ML-DFT-r2SCAN predicts that BaZn2Ga3 [P6/mmm] has a maximum phonon frequency of 205 cm^-1.
ML-r²SCAN+U gives Ba1 Co4 O8 [C2/m, monoclinic] a maximum phonon frequency of 683 cm^-1.
ML-DFT-r2SCAN gives Ba1 Na2 O2 [I-42d, tetragonal] a maximum phonon frequency of 454 cm^-1.
ML-r²SCAN+rVV10 gives K2NaZn2H5C4O14 [P21/c] a maximum phonon frequency of 3400 cm^-1.
ML-r²SCAN+rVV10 gives Br4 Cs2 Mg1 [Pnma, orthorhombic] a maximum phonon frequency of 353 cm^-1.
ML-DFT-r2SCAN gives F6 Li2 Te1 [P-31m, trigonal] a maximum phonon frequency of 558 cm^-1.
ML-DFT-r2SCAN predicts that Y6MnGe2S14 [C2/c] has a maximum phonon frequency of 441 cm^-1.
ML-r²SCAN+rVV10 predicts that Cl4 Na1 Y1 [P3, trigonal] has a maximum phonon frequency of 312 cm^-1.
ML-DFT-r2SCAN gives Co1 Ga1 O3 [R-3, rhombohedral] a maximum phonon frequency of 727 cm^-1.
ML-DFT-r2SCAN predicts that As3 Sc4 Te1 [Cmmm, orthorhombic] has a maximum phonon frequency of 282 cm^-1.
ML-DFT-r2SCAN predicts that Ba1 O4 Ru1 [I41/a, tetragonal] has a maximum phonon frequency of 842 cm^-1.
ML-DFT-r2SCAN predicts that Co1 F6 Ru1 [R-3, rhombohedral] has a maximum phonon frequency of 658 cm^-1.
ML-DFT-r2SCAN gives Cd1 Hg1 Mg2 S4 [P-43m, cubic] a maximum phonon frequency of 377 cm^-1.
ML-DFT-r2SCAN gives Cu2 O5 Y2 [P42/m, tetragonal] a maximum phonon frequency of 630 cm^-1.
ML-DFT-r2SCAN gives Ir1 O1 Ru1 Te1 [P4/nnc, tetragonal] a maximum phonon frequency of 514 cm^-1.
ML-DFT-r2SCAN predicts that Ca1 O6 Sr1 Ti2 [Pmc21, orthorhombic] has a maximum phonon frequency of 845 cm^-1.